Formula	Space group	Method	Remark	ω_max(Γ) [1/cm]
Mg3Li4O5	R-3m	ML-r²SCAN	without LO-TO splitting	686
TiNaKF6	P312	ML-r²SCAN	without LO-TO splitting	586
LuLaO3	C2	ML-r²SCAN	without LO-TO splitting	578
Mo2AgInY4Ba3O17	P-1	ML-r²SCAN	without LO-TO splitting	786
InScH2O4	P2_13	ML-r²SCAN	without LO-TO splitting	2873
MnSrKCsCl6	Pnma	ML-r2SCAN+U+rVV10	without LO-TO splitting	273
GdK3As2Se8	C2/c	ML-r2SCAN+rVV10	without LO-TO splitting	304
VTaCu2Li4S8	P-4m2	ML-r2SCAN+rVV10	without LO-TO splitting	479